Surrogate-model predictions

| Compound | Functional | Remark | Result |
|---|---|---|---|
| cubic MgO (100)/cubic BaSe (100) interface | estimated r2SCAN+rVV10 | - | work per unit area to separate the interface into two free surfaces 0.42 J/m2 |
| tetragonal TiAl₃ (112)/tetragonal Ta₅Ge₃ (101) interface | estimated r2SCAN+rVV10 | - | work per unit area to separate the interface into two free surfaces 3.35 J/m2 |
| Tl(0001) on SnO2(100) (rutile structure) | estimated r2SCAN+rVV10 | this method failed a lab check: a work of adhesion's change between two substrates | reversible work per unit area to separate the interface into two free surfaces 0.81 J/m2 |
| tetragonal AgLaOS (001)/orthorhombic LaOS (201) interface | estimated r2SCAN+rVV10 | - | work per unit area to separate the interface into two free surfaces 0.98 J/m2 |
| cubic LiZn (100)/tetragonal MnPt (001) interface | estimated r2SCAN+rVV10 | - | work per unit area to separate the interface into two free surfaces 2.73 J/m2 |
| rhombohedral Ga₂O₃ (011̄2)/HfO₂ (010) [Pbca] interface | estimated r2SCAN+rVV10 | - | work per unit area to separate the interface into two free surfaces 3.02 J/m2 |
| Pnma Ni2Si(001) on I4/mmm NbGa3(101) | estimated r2SCAN+rVV10 | - | work per unit area to separate the interface into two free surfaces 3.85 J/m2 |
| monoclinic HfTe₃ (001)/orthorhombic YScO₃ (001) interface | estimated r2SCAN+rVV10 | this method failed a lab check: work of separation | work per unit area to separate the interface into two free surfaces 0.57 J/m2 |
| tetragonal TaAs (103)/trigonal Sc₂C (011̄1) interface | estimated r2SCAN+rVV10 | - | work per unit area to separate the interface into two free surfaces 2.18 J/m2 |
| cubic LaMg₃ (100)/cubic Sr₃BiN (110) interface | estimated r2SCAN+rVV10 | this method failed a lab check: work of separation | work per unit area to separate the interface into two free surfaces 0.92 J/m2 |
| orthorhombic Ti₉Se₂ (010)/cubic Ag (110) interface | estimated r2SCAN+rVV10 | - | work per unit area to separate the interface into two free surfaces 1.82 J/m2 |
| LaGaO₃ (010) (orthorhombic perovskite type)–CoAl (110) interface | estimated r2SCAN+rVV10 | this method failed a lab check: a work of adhesion's change between two substrates | reversible work per unit area to separate the interface into two free surfaces 2.34 J/m2 |
| hexagonal TaSi₂ (101̄0)/hexagonal Pm (0001) interface | estimated r2SCAN+rVV10 | - | work per unit area to separate the interface into two free surfaces 3.18 J/m2 |
| TiSi₂ (010) (C54 structure)–Sb (0001) interface | estimated r2SCAN+rVV10 | this method has passed no lab check, and failed one on pairs that react | reversible work per unit area to separate the interface into two free surfaces 0.96 J/m2 |
| rhombohedral Pt₃Te₄ (0001)/cubic InAs (110) interface | estimated r2SCAN+rVV10 | this method failed a lab check: work of separation | work per unit area to separate the interface into two free surfaces 0.36 J/m2 |
| Mg-terminated MgB₂ (0001) (aluminium diboride type)–Zn (0001) interface | estimated r2SCAN+rVV10 | this method has passed no lab check, and failed one on pairs that react | reversible work per unit area to separate the interface into two free surfaces 1.78 J/m2 |